These calculated values have been blurred a little, so none is exact

| Crystal | Symmetry | System | Method | Remark | Result |
|---|---|---|---|---|---|
| bixbyite In2O3 | Ia-3 | complex of C at an O site and a H interstitial | approximate HSE06 | the host may rearrange around C_O–H_i(+5); C_O–H_i(+5) may not be converged; the host may rearrange around C_O–H_i(+3) | +5/+3 transition level relative to the CBM (downward) 1.29 eV |
| quartz-type GeO2 | - | Ge vacancy | approximate HSE06 | v_Ge(-4) may not be converged; v_Ge can rearrange into a lower defect | transition level below conduction band (-2/-4) -0.27 eV |
| α-quartz SiO2 | - | single H interstitial paired with C on the O sublattice at nearest-neighbour distance | approximate HSE06 | - | +1/0 thermodynamic level below the CBM 6.15 eV |
| germanium | - | substitutional As on the Ge sublattice paired with a S atom occupying a Ge site | approximate HSE06 | at or just beyond a band edge in HSE06 | +1/-1 thermodynamic level below the CBM 0.09 eV |